Within ML-HSE06, beta-ZnMoO₄ is found to have a high-frequency dielectric constant of 4.9.

Ba₂NdNbO₆ [P1, triclinic] was studied in ML-r²SCAN, where its electronic part of the relative permittivity at the r²SCAN level equals 4.4.

Within ML-HSE06, Bi(SiO3)F [P-62m] is found to have a high-frequency dielectric constant of 3.5.

Within ML-r²SCAN, novgorodovaite (Ca₂(C₂O₄)Cl₂·2H₂O) is found to have a high-frequency dielectric constant of 2.7.